{"formula": "ScPtGe", "sg": "P-62m, #189", "case": "V_Pt^× center, μ_Pt at the Pt-rich limit", "xc": "ML-r2SCAN meta-GGA", "E_f [eV]": 2.28}
{"formula": "ZnScGaTiO6", "sg": "P-1, #2", "case": "V_O^× center, μ_O at the O-rich limit", "xc": "ML-r2SCAN meta-GGA", "E_f [eV]": 4.85}
{"formula": "AgPtO3", "sg": "P-1, #2", "case": "V_O^× center, μ_O at the O-rich limit", "xc": "ML-r2SCAN meta-GGA", "E_f [eV]": 1.56}
{"formula": "YFe2Si2", "sg": "I4/mmm", "case": "neutral Si vacancy, Si-rich", "xc": "ML-r2SCAN meta-GGA", "E_f [eV]": 3.18}
{"formula": "Ni3ZnO", "sg": "Pm-3m, #221", "case": "V_O^× center, μ_O at the O-rich limit", "xc": "ML-r2SCAN meta-GGA", "E_f [eV]": 2.41}
{"formula": "MgNi2Co", "sg": "Fm-3m, #225", "case": "V_Ni^× center, μ_Ni at the Ni-rich limit", "xc": "ML-r2SCAN meta-GGA", "E_f [eV]": 0.72}
{"formula": "Ag2WO4", "sg": "Fd-3m, #227", "case": "V_O^× center, μ_O at the O-rich limit", "xc": "ML-r2SCAN meta-GGA", "E_f [eV]": 3.61}
{"formula": "CuCdSi3Sb5", "sg": "P1", "case": "neutral Cu vacancy, Cu-rich", "xc": "ML-r2SCAN meta-GGA", "E_f [eV]": 0.52}
{"formula": "LiAg2SbO4", "sg": "I-4, #82", "case": "V_Ag^× center, μ_Ag at the Ag-rich limit", "xc": "ML-r²SCAN+rVV10", "E_f [eV]": 0.90}
{"formula": "Ru4ZnSi3", "sg": "Imm2", "case": "neutral Ru vacancy, Ru-rich", "xc": "ML-r2SCAN meta-GGA", "E_f [eV]": 1.29}
{"formula": "CuRu2O4", "sg": "P42/mbc, #135", "case": "V_Cu^× center, μ_Cu at the Cu-rich limit", "xc": "ML-r²SCAN+U", "E_f [eV]": 0.62}
{"formula": "La3BiO7", "sg": "P-1, #2", "case": "V_Bi^× center, μ_Bi at the Bi-rich limit", "xc": "ML-r2SCAN meta-GGA", "E_f [eV]": 8.00}
{"formula": "Al27As25N2", "sg": "P1", "case": "neutral Al vacancy, Al-rich", "xc": "ML-r2SCAN meta-GGA", "E_f [eV]": 3.91}
{"formula": "AuCrSe2", "sg": "R3m, #160", "case": "V_Au^× center, μ_Au at the Au-rich limit", "xc": "ML-r2SCAN meta-GGA", "E_f [eV]": 0.29}
{"formula": "CeGdH2Cl4", "sg": "P-6m2, #187", "case": "V_Cl^× center, μ_Cl at the Cl-rich limit", "xc": "ML-r²SCAN+rVV10", "E_f [eV]": 4.08}
{"formula": "K2CaCdAs2", "sg": "P-4m2", "case": "neutral K vacancy, K-rich", "xc": "ML-r²SCAN+rVV10", "E_f [eV]": 2.02}
{"formula": "Nd2ZrO5", "sg": "P21/c, #14", "case": "V_Zr^× center, μ_Zr at the Zr-rich limit", "xc": "ML-r2SCAN meta-GGA", "E_f [eV]": 14.90}
{"formula": "AgSmSe2", "sg": "R-3m, #166", "case": "V_Se^× center, μ_Se at the Se-rich limit", "xc": "ML-r2SCAN meta-GGA", "E_f [eV]": 3.00}
{"formula": "CaRu2O5", "sg": "P21/c, #14", "case": "V_Ca^× center, μ_Ca at the Ca-rich limit", "xc": "ML-r2SCAN meta-GGA", "E_f [eV]": 7.05}
{"formula": "Nb5Mn3B", "sg": "P63/mcm", "case": "neutral Mn vacancy, Mn-rich", "xc": "ML-r2SCAN meta-GGA", "E_f [eV]": 2.08}
{"formula": "Sr3As2Ge2", "sg": "Immm, #71", "case": "V_Sr^× center, μ_Sr at the Sr-rich limit", "xc": "ML-r2SCAN meta-GGA", "E_f [eV]": 2.96}
{"formula": "Ca6BeAl3In3F26", "sg": "P1", "case": "neutral F vacancy, F-rich", "xc": "ML-r2SCAN meta-GGA", "E_f [eV]": 5.88}
{"formula": "AlRuO4", "sg": "P2/c, #13", "case": "V_O^× center, μ_O at the O-rich limit", "xc": "ML-r2SCAN meta-GGA", "E_f [eV]": 3.20}
{"formula": "LiCr5Te8", "sg": "F-43m, #216", "case": "V_Te^× center, μ_Te at the Te-rich limit", "xc": "ML-r2SCAN meta-GGA", "E_f [eV]": 1.93}
{"formula": "HgCaTa2O7", "sg": "Imma, #74", "case": "V_O^× center, μ_O at the O-rich limit", "xc": "ML-HSE06 hybrid DFT", "E_f [eV]": 2.12}
{"formula": "ZrPt9Sb2", "sg": "P4/mmm", "case": "neutral Pt vacancy, Pt-rich", "xc": "ML-r2SCAN meta-GGA", "E_f [eV]": 0.06}
{"formula": "AcIn3Ga4N8", "sg": "P63mc, #186", "case": "V_N^× center, μ_N at the N-rich limit", "xc": "ML-r2SCAN meta-GGA", "E_f [eV]": 0.90}
{"formula": "LiYSeS", "sg": "R3m, #160", "case": "V_Li^× center, μ_Li at the Li-rich limit", "xc": "ML-r2SCAN meta-GGA", "E_f [eV]": 3.32}
{"formula": "Mn5CdSe", "sg": "P4/mmm", "case": "neutral Mn vacancy, Mn-rich", "xc": "ML-r2SCAN meta-GGA", "E_f [eV]": 0.52}
{"formula": "L21 ScAu2In", "case": "V_Sc^× center, μ_Sc at the Sc-rich limit", "xc": "ML-r2SCAN meta-GGA", "E_f [eV]": 2.46}
{"formula": "Hf7SiO16", "sg": "P1, #1", "case": "V_O^× center, μ_O at the O-rich limit", "xc": "ML-r2SCAN meta-GGA", "E_f [eV]": 6.19}
{"formula": "ordered Al0.5In0.5O2", "sg": "P2/c, #13", "case": "V_O^× center, μ_O at the O-rich limit", "xc": "ML-r2SCAN meta-GGA", "E_f [eV]": 0.79}